Formula & Space group & Method & Remark & Predicted electronic band gap [eV] \\
\hline
Y2Rh3AgGe4 & P-4m2 & ML-r²SCAN & - & 0.00 \\
Tb3CdAgO6 & P3m1, #156 & ML-r²SCAN & 4f levels left out & 2.30 \\